Learned estimates of DFT results for known or invented materials (not simulated directly):

| Formula | Space group | Functional | Remark | Estimated VBM–CBM gap [eV] |
|---|---|---|---|---|
| KY$_{4}$Cu$_{2}$O$_{4}$F$_{9}$ | Cmc2$_{1}$ | ML-DFT-HSE06 | - | 4.09 |
| K2Ru(NO)(NO2)4(OH)·2H2O | C2/m | ML-DFT-HSE06 | - | 3.74 |
| Al$_{2}$Cr$_{2}$Fe$_{5}$O$_{14}$ | Cm | ML-DFT-HSE06 | - | 2.03 |
| C$_{8}$H$_{16}$O$_{5}$Sn | C2/c | ML-DFT-HSE06 | - | 5.65 |
| Rb$_{2}$LiYCl$_{6}$ | Fm$\bar{3}$m | ML-DFT-HSE06 | - | 6.38 |
| Sr$_{2}$Mn$_{12}$Nb$_{4}$FeP$_{8}$ | P$\bar{6}$ | ML-DFT-HSE06 | - | 0.00 |
| TmOF | P4/nmm | ML-DFT-HSE06 | 4f levels left out | 6.79 |
| Cs$_{5}$BaTaP$_{4}$ | Cc | ML-GW (G₀W₀@r2SCAN) | - | 2.09 |
| Y$_{6}$Co$_{2}$Cu | Immm | ML-DFT-HSE06 | - | 0.00 |
| Pd3NiLa2 | Immm | ML-DFT-HSE06 | - | 0.00 |
| AgZnAlS$_{3}$ | C222$_{1}$ | ML-DFT-HSE06 | - | 3.07 |
| Rb$_{6}$Ti$_{3}$V$_{2}$Br$_{9}$Cl$_{9}$ | P1 | ML-DFT-HSE06 | - | 2.14 |
| K$_{3}$CdZn$_{2}$F$_{9}$ | P$\bar{3}$m1 | ML-DFT-HSE06 | - | 5.82 |
| Cs$_{3}$TaS$_{4}$ | Pnma | ML-DFT-HSE06 | - | 3.95 |
| GeS | Pnma | ML-DFT-HSE06 | - | 1.63 |
| Ca$_{3}$Hf$_{3}$Ge$_{3}$TeF$_{28}$ | Cc | ML-DFT-HSE06 | - | 4.56 |
| BaCd$_{2}$Br$_{6}$ | Pbcn | ML-DFT-HSE06 | - | 3.97 |
| Ba$_{2}$TeS | P$\bar{4}$m2 | ML-HSEsol | - | 2.43 |
| Ba7La2Bi4SeF30 | P1 | ML-DFT-HSE06 | - | 4.98 |
| Eu$_{4}$As$_{2}$O | I4/mmm | ML-DFT-HSE06 | - | 0.22 |
| (NH$_{4}$)$_{2}$NiF$_{4}$ | P2$_{1}$/c | ML-DFT-HSE06 | - | 5.90 |
| Co$_{2}$C | Pnnm | ML-DFT-HSE06 | - | 0.00 |
| InAl$_{3}$S$_{6}$ | R3m | ML-HSE06+D3 | - | 2.60 |
| HoSbO$_{4}$ | I4$_{1}$/a | ML-DFT-HSE06 | 4f levels left out | 4.41 |
| KAsO2 | Pbcm | ML-DFT-HSE06 | - | 5.04 |
| Rb4Au2AsP | Amm2 | ML-DFT-HSE06 | - | 1.59 |
| Y$_{2}$AgIrO$_{6}$ | P$\bar{1}$ | ML-DFT-HSE06 | - | 1.34 |
| Sr$_{3}$MoO$_{6}$ | P2$_{1}$/c | an ML model of an optimally tuned hybrid with spin-orbit coupling | - | 4.25 |
| Zn4SnO5 | Pmn21 | ML-GW (G₀W₀@r2SCAN) | - | 2.86 |
| Mg$_{15}$OsO$_{16}$ | P4/mmm | ML-DFT-HSE06 | - | 3.21 |
| BaIn$_{2}$Te$_{2}$S$_{2}$ | C2/c | ML-DFT-HSE06 | - | 2.56 |
| La4Se3S3 | I213 | ML-DFT-HSE06 | - | 2.60 |